Machine-learning estimates, not calculations

| compound | method | remark | result |
|---|---|---|---|
| vanadium(110)/silica(001) (I4̄2d) | surrogate r2SCAN+rVV10 | this method failed a lab check: work of separation | work of interfacial separation 3.06 J m⁻² |
| bismuth metasilicate (100)/MgAs₄(101) | surrogate r2SCAN+rVV10 | - | work of interfacial separation 1.12 J m⁻² |
| SrSn(001)/calcium carbonate (101̄1) | surrogate r2SCAN+rVV10 | this method failed a lab check: work of separation | work of interfacial separation 0.78 J m⁻² |
| Th₂N₂Te(101)/V₂MoO₈(010) | surrogate r2SCAN+rVV10 | - | work of interfacial separation 1.54 J m⁻² |
| Ti₂InN(0001)/zinc germanium nitride (100) | surrogate r2SCAN+rVV10 | this method failed a lab check: work of separation | work of interfacial separation 4.12 J m⁻² |
| CaAg(010)/lanthanum bismuthide (100) | surrogate r2SCAN+rVV10 | - | work of interfacial separation 0.9 J m⁻² |
| Ti(0001) on ZrN(001) (rock salt structure) | surrogate r2SCAN+rVV10 | this method has passed no lab check, and failed one on pairs that react | work of separation (WoS) 3.43 J m⁻² |
| ThRh₃(111)/sodium bromide (100) | surrogate r2SCAN+rVV10 | this method failed a lab check: work of separation | work of interfacial separation 0.64 J m⁻² |